Estimated by a model fitted to DFT

formula & space group & system & method & migration barrier [eV] \\
\hline
litharge-type SnO & - & diffusing Zr interstitials in the +2 charge state & ML-r2SCAN & 1.09 \\
La2O3 & P-3m1 & interstitial Br atom carrying total charge -1, hexagonal & estimated r2SCAN & 0.98 \\